Estimates for ideal, clean interfaces

According to ML-estimated r²SCAN+rVV10, Immm K2PtS2(011) on P212121 BaSiO3(001) has a work of separation (WoS) of 0.7 J/m^2.
According to ML-estimated r²SCAN+rVV10, the Ni₃Si (110) (Pm-3m)/CaZrO₃ (010) (Pnma) interface (remark: this method failed a lab check: work of separation) has a work of separation (WoS) of 1.76 J/m^2.
At the ML-estimated r²SCAN+rVV10 level, the Zr (10-10) (P6₃/mmc)/CuCrO₂ (11-20) (R-3m) interface (remark: this method failed a lab check: work of separation) shows a work of separation (WoS) of 3.91 J/m^2.
According to ML-estimated r²SCAN+rVV10, the Fe₃C (010) (Pnma)/HfB₂ (11-20) (P6/mmm) interface has a work of separation (WoS) of 4.08 J/m^2.
At the ML-estimated r²SCAN+rVV10 level, the InGaP₂ (100) (P-4m2) [zincblende (110)]/CaSnO₃ (001) (Pnma) interface shows a work of separation (WoS) of 1.35 J/m^2.
At the ML-estimated r²SCAN+rVV10 level, the ZrSi₂ (010) (Cmcm)/HfMo₂ (110) (Fd-3m) interface shows a work of separation (WoS) of 4.9 J/m^2.
According to ML-estimated r²SCAN+rVV10, P63/mmc NiSb(0001) on P4/mmm MnIr(112) has a work of separation (WoS) of 3.67 J/m^2.
According to ML-estimated r²SCAN+rVV10, the Fe (110) (Im-3m)/SrO₂ (001) (I4/mmm) interface (remark: this method failed a lab check: work of separation) has a work of separation (WoS) of 4.12 J/m^2.